Ti3V3GeSeO6 (Cmcm); ML-r2SCAN; electrical resistivity at 300 K 77 μΩ cm
Mg11Al7In5Ni28Au2 (P1); ML-PBEsol; electrical resistivity at 300 K 14 μΩ cm
Ta-V-Ga compound Ta₈VGa₂ (C2/m); ML-PBEsol + SOC; electrical resistivity at 300 K 116 μΩ cm
Ga-Co-Pd compound Ga₅Co₅Pd₂ (P6₃/mmc); ML-PBEsol; electrical resistivity at 300 K 26 μΩ cm
CrTe (chromium telluride) (P4/m); ML-r2SCAN; electrical resistivity at 300 K 88 μΩ cm
Au3Ga (R-3m); ML-PBEsol + SOC; electrical resistivity at 300 K 13 μΩ cm
Ca-Bi-Sn compound Ca₂Bi₇Sn₃ (P2/m); ML-r2SCAN; electrical resistivity at 300 K 76 μΩ cm
Ta-Co compound Ta₂Co (I4/mcm); ML-PBEsol + SOC; electrical resistivity at 300 K 55 μΩ cm
TaNi5Bi2 (I4/mmm); ML-r2SCAN; electrical resistivity at 300 K 36 μΩ cm
Y-Zn-Al-Pd compound YZn₂Al₂Pd₂ (P-6m2); ML-r2SCAN; electrical resistivity at 300 K 16 μΩ cm
Hf₂Ta₄BeB₇ (hafnium tantalum beryllium boride) (Pnma); ML-r2SCAN; electrical resistivity at 300 K 16 μΩ cm
HfSn₂Ge₂ (hafnium tin germanide) (I4/mmm); ML-r2SCAN; electrical resistivity at 300 K 28 μΩ cm
Zn₃Mo₄P₄Rh (I4/mmm); ML-r2SCAN; electrical resistivity at 300 K 48 μΩ cm
Zr₂AlN (zirconium aluminum nitride) (P6₃/mmc); ML-r2SCAN; electrical resistivity at 300 K 24 μΩ cm
Co₄GeSi₇ (P-43m); ML-r2SCAN; electrical resistivity at 300 K 13 μΩ cm
NbVB₂ (niobium vanadium boride) (Amm2); ML-r2SCAN; electrical resistivity at 300 K 12 μΩ cm